Q: What does ML-r²SCAN give for Co8Cr5 (P2/m)?
A: The cohesive energy is 4.14 eV/atom.

Q: What does ML-r²SCAN give for SrTe6WY2 (I4/mmm)?
A: The cohesive energy is 4.14 eV/atom.